Surrogate-model predictions for known or invented materials

Within ML-DFT-r2SCAN, Ni8RuS8 [Fm-3m] is found to have a bulk modulus of elasticity of 133 GPa.